crystal	symmetry	functional	result
GaB3N2	P63/mmc	ML-r2SCAN, quasi-harmonic to first order	mean linear thermal expansion at 300 K by r2SCAN 7.1 10⁻⁶/K
ScMn2Ga2	I4/mmm	ML-DFT-r2SCAN	mean linear thermal expansion at 300 K 14.0 ppm/K
SnVN₂	P4/mmm, tetragonal	ML-DFT-r2SCAN	mean linear thermal expansion at 300 K 12.9 ppm/K
Mg₄Ni₃Zn	Pmm2, orthorhombic	ML-r2SCAN, quasi-harmonic to first order	mean linear thermal expansion at 300 K by r2SCAN 16.0 10⁻⁶/K
Zn4TeO3	R3m	ML-r2SCAN+rVV10	mean linear thermal expansion at 300 K 6.1 ppm/K
SrMg5P4	P-3m1	ML-DFT-r2SCAN	mean linear thermal expansion at 300 K 14.0 ppm/K
MgAlO(BO3)	Pnma	ML-r2SCAN, quasi-harmonic to first order	mean linear thermal expansion at 300 K by r2SCAN 8.0 10⁻⁶/K
zirconium diphosphide	Pnma, orthorhombic	ML-DFT-r2SCAN	mean linear thermal expansion at 300 K 9.2 ppm/K
Sc₃AlN	Cmcm, orthorhombic	ML-DFT-r2SCAN	mean linear thermal expansion at 300 K 8.8 ppm/K
CaNiRu	Pnma, orthorhombic	ML-r2SCAN, quasi-harmonic to first order	mean linear thermal expansion at 300 K by r2SCAN 11.2 10⁻⁶/K
MgCuAl	Amm2, orthorhombic	ML-DFT-r2SCAN	mean linear thermal expansion at 300 K 15.8 ppm/K
Ba₆Tb₃Nb₃Bi₂Te₃O₃₀	P1̄, triclinic	ML-r2SCAN, quasi-harmonic to first order	mean linear thermal expansion at 300 K by r2SCAN 8.0 10⁻⁶/K